Neural-network predictions.

Compound	Space group	System	Functional	Remark	(-1/0) defect level above the top of the valence band [eV]
ordered InAs0.875P0.125	F-43m	Fe_In	ML-HSE06 hybrid DFT	further charges may be stable	0.31
LiAuF4	C2/c	O on F's site	ML-HSE06 hybrid DFT	further charges may be stable	3.68
indium gallium aluminum antimonide InGaAlSb3	Imm2	C_Sb	ML-DD-RSH-CAM	further charges may be stable	0.00
Sc2TeSe2	R3m	Se_Sc	ML-r²SCAN+rVV10 with HSE06 band edges	further charges may be stable	0.41
SrGeOSe2	P2_12_12_1	N_Se	ML-HSE06 hybrid DFT	further charges may be stable	0.92
CuAu2TaS4	P-42m	Cu vacancy	ML-HSE06 hybrid DFT	further charges may be stable	0.07
ZnGeAsSb	Cc	Li on Zn's site	ML-DD-RSH-CAM	further charges may be stable	0.00
silicon disulfide	P2_1/c	P_Si	ML-r²SCAN with HSE06 band edges	further charges may be stable	2.58
Zn3BN3	R3c	N_i	ML-r²SCAN with HSE06 band edges	further charges may be stable	1.35
luzonite-type In0.25Ga0.75N	-	N_Ga	ML-HSE06 hybrid DFT	further charges may be stable	2.03
Gd2HfTl4P6Se6S14	Cc	Gd_Tl	ML-r²SCAN with HSE06 band edges	further charges may be stable	2.31
AgZn3InSe5	P1	Ag vacancy	ML-r²SCAN with HSE06 band edges	further charges may be stable	0.06
distrontium silicide	Pnma	O_Si	ML-HSE06 hybrid DFT	further charges may be stable	0.90
CdAl4Sb4Se	R3m	Sn_Sb	ML-DD-RSH-CAM	further charges may be stable	0.31
LaSe2	P21/c	P on Se's site	ML-DD-RSH-CAM	further charges may be stable	0.00
CsSm(CO3)2	C2/c	P_O	ML-r²SCAN with HSE06 band edges	further charges may be stable; 4f levels left out	3.43
copper cadmium tin telluride Cu2CdSnTe4	I-42m	Bi_Te	ML-HSE06 hybrid DFT	further charges may be stable	0.21
BaCO3	Pnma	Cl on O's site	ML-r²SCAN with HSE06 band edges	further charges may be stable	3.68
barium silver antimonide BaAgSb	P6_3/mmc	H_i	ML-r²SCAN+rVV10 with HSE06 band edges	further charges may be stable	0.00
yttrium copper oxide YCuO2	P6_3/mmc	O_i	ML-r²SCAN with HSE06 band edges	further charges may be stable	1.78
neodymium cadmium sulfide NdCdS2	P2_1/c	Nd_i	ML-r²SCAN with HSE06 band edges	further charges may be stable; 4f levels left out	1.37
In3AsSe6	P-1	C_As	ML-r²SCAN+rVV10 with HSE06 band edges	further charges may be stable	0.52
Cs2SrPbSe6S	P6_3/m	Sr_Pb	ML-HSE06 hybrid DFT	further charges may be stable	1.74
Zn3Te2Se	Cc	Li_Zn	ML-DD-RSH-CAM	further charges may be stable	0.03
strontium metaborate	Pbcn	V_O	ML-HSE06 hybrid DFT	further charges may be stable	6.62
Zn3Bi2Te3Se3	Fddd	V_Bi	ML-r²SCAN+rVV10 with HSE06 band edges	further charges may be stable	0.05
δ-strontium metasilicate	-	Li_Sr	ML-HSE06 hybrid DFT	further charges may be stable	0.84
zinc metasilicate	C2/c	Al_Si	ML-r²SCAN with HSE06 band edges	further charges may be stable	1.52
ordered Sc0.25In0.75N	Cm	In_N	ML-DD-RSH-CAM	further charges may be stable	1.98
Mg3Ti2In4Sn3O19	C2/c	Mg_Sn	ML-HSE06 hybrid DFT	further charges may be stable	0.88
strontium gallate	P2_1/c	Li_Sr	ML-HSE06 hybrid DFT	further charges may be stable	1.06
Tl2HfSe3	P21/m	P on Se's site	ML-HSE06 hybrid DFT	further charges may be stable	0.00